Estimates, from a fitted model

# ML-estimated band gap [electronvolts]; ML-estimated Young's modulus [GPa]
Cs3 Er3 P4 S16, 3.1 31
copper cadmium gallium selenide (CuCd2GaSe4), 1.4 57
aluminum gadolinium gold sulfide (Al3GdAu4S12), 1.8 40
lutetium dysprosium vanadium oxide (Lu0.19Dy0.81VO4), 3.7 140
Mg3 Na6 Se8 Sn1, 2.5 33
Bi0.46Sb1.54Se2.67S0.33, 1.0 40
Ga1.46Sb0.54Te0.3, 0.60 66
As1 In1 Se1, 1.1 43
La3Mo(ClO2)3, 3.4 100
KY2AsS7, 2.5 47
cesium selenide (CsSe), 2.0 17
K2GeP2, 1.7 28
H4Ge6NbCl0.96I0.04O, 1.8 49
K3Tb2DySe6 (C2/m), 2.9 60
rubidium potassium telluride (Rb1.7K0.3Te) (#225), 2.5 15
gadolinium scandium sulfide (Gd2.7Sc1.3S6), 1.8 100
Tb2Ti1.35Ge0.65O7 (#227), 3.5 240
KErS0.3Se1.7, 3.1 65
praseodymium manganese iron oxide (PrMn0.5Fe0.5O3), 1.0 170
aluminum indium selenide (Al0.87In0.13Se), 2.3 40
gadolinium tantalum oxide (Gd3TaO7), 4.5 190
Li3Ga3SiSe8, 3.0 48
GeO0.35S0.65, 1.8 49
Ho2TmClO4, 5.6 120